Please note that all values here are machine-learned estimates of the indicated method's results, not actual calculations or measurements. Some random noise has been added.

In the ML-estimated HSE06 hybrid DFT description of the Ba–Fe complex (BaB–FeB) in zinc-blende BAs, the binding energy (positive if they attract) (between neutral defects) is 0.9 eV.
Using ML-estimated HSE06 hybrid DFT, we find that the complex binding energy for neutral defects (isolated defects minus complex) for a missing yttrium atom neighboring molybdenum in an interstitial position in cubic yttrium oxide is 9.8 eV.
ML-estimated HSE06 hybrid DFT predicts the association energy for neutral pair from neutral constituents (positive if bound) for the complex formed by a hafnium vacancy and a silver interstitial in ordered Hf0.5Zr0.5O2 (#7, an ordered alloy) to be 8.89 eV.
For the pair binding energy (neutral defects, positive = bound) for the Sc interstitial next to the vanadium interstitial in GaP, the ML-estimated HSE06 hybrid DFT value is 1.1 eV.
Question: For a complex of interstitial Pt and interstitial Zr (Ptᵢ–Zrᵢ) in C (Fd3̄m, #227), what is the complex binding energy for neutral defects (positive if bound) in ML-estimated HSE06 hybrid DFT? Answer: 4.7 eV.
If you need the complex binding energy (isolated defects minus complex) for neutral defects for the fluorine-silver pair (F_O–Ag_i) in monoclinic HfO2, ML-estimated HSE06 hybrid DFT gives 0.02 eV.
For one Sr atom in place of a host W atom adjacent to the F adatom in ML tungsten diselenide, ML-estimated HSE06 hybrid DFT gives the association energy (energy released on pairing, with all species neutral) as about 1.2 eV.
Note on a substitutional Sn impurity at the Ge site paired with the S interstitial in rutile germanium dioxide (P4₂/mnm): complex binding energy for neutral defects (positive = bound) with ML-estimated HSE06 hybrid DFT is about 0.2 eV.
Based on ML-estimated HSE06 hybrid DFT, the association energy for neutral defects (positive = bound) for a Cu–Fe defect pair (Cu$_\text{i}$–Fe$_\text{i}$) in cubic gallium monoarsenide is estimated at about 0.7 eV.
With ML-estimated HSE06 hybrid DFT, the pair binding energy (positive = bound) for neutral pair from neutral constituents for Fe_Hf-Sᵢ in ferroelectric orthorhombic HfO₂ is 4.0 eV.
What does ML-estimated HSE06 hybrid DFT give for the binding energy E$_b$ for neutral pair from neutral constituents (energy released on pairing) of interstitial Au next to interstitial Pt in ZrSiO4 (I41/amd)? about 3.55 eV.
We consider the cadmium–scandium complex (Cd_B–Sc_i) in cubic boron monoarsenide (#216), for which the ML-estimated HSE06 hybrid DFT binding energy E_b (neutral pair from neutral constituents, isolated defects minus complex) is 2.1 eV.
The ML-estimated HSE06 hybrid DFT binding energy (positive if they attract) (between neutral defects) for the Va_O–Sc_Si center in quartz (SiO₂) (P3₂21) is 3.4 eV.
The complex binding energy (neutral defects, positive if bound) obtained with ML-estimated HSE06 hybrid DFT for a defect pair of oxygen at the arsenic position and a scandium interstitial in cubic GaAs is about 1.10 eV.
The table lists the ML-estimated HSE06 hybrid DFT E$_b$ for neutral defects (positive means attraction) for Re on the In site complexed with the S interstitial in bixbyite In$_2$O$_3$ as 1.5 eV.
The pairing energy for neutral defects (positive means attraction) that ML-estimated HSE06 hybrid DFT assigns to a nearest-neighbor N_i–Ti_Be pair in wurtzite beryllium oxide is 5.7 eV.
